Calculated results with some random noise added

silicon, Ga substituting for Si paired with substitutional Ga on the Si sublattice
functional: approximate HSE06
complex binding energy for total charge -2: -0.57 eV

monoclinic HfO2, S_O-Sn_Hf complex
functional: approximate HSE06
remark: a level of S_O–Sn_Hf may be missing
binding energy of the pair in charge state -2: 0.82 eV

α-GaN, Ge on Ga's site next to Mn on Ga's site
functional: approximate HSE06
complex binding energy, Ge_Ga(+1) + Mn_Ga(0) → Ge_Ga–Mn_Ga(+1): 0 eV

alpha-quartz SiO2 (P3221), oxygen vacancy beside carbon substituting for silicon
functional: approximate HSE06
remark: C_Si–v_O(0) may not be converged; C_Si–v_O(0) has rearranged away from the named sites
binding energy (positive if they attract) (C_Si(0) + v_O(0) → C_Si–v_O(0)): 0.5 eV

bulk hexagonal BN, nearest-neighbor pair of Si substituting for B and O substituting for N
functional: approximate HSE06
binding energy (positive if they attract) (between neutral defects): 2.2 eV

β-Si3N4, complex of Hf at a Si site and interstitial O
functional: approximate HSE06
remark: the host may rearrange around O_i(-2)
binding energy of the pair in charge state -2: 1.29 eV

monoclinic ZrO2, carbon replacing an oxygen atom next to substitutional strontium on the zirconium sublattice
functional: approximate HSE06
remark: the host may rearrange around C_O(+4)
defect-pair binding energy for C_O(+4) + Sr_Zr(-2) → C_O–Sr_Zr(+2): 1.82 eV

wurtzite AlN, single Ca atom replacing Al next to Y substituting for Al
functional: approximate HSE06
defect-pair binding energy for Ca_Al(+1) + Y_Al(0) → Ca_Al–Y_Al(+1): -0.32 eV

4H-SiC (P63mc), Sc substituting for Si beside Ge replacing a Si atom
functional: approximate HSE06
binding energy with pair and constituents neutral: 0.47 eV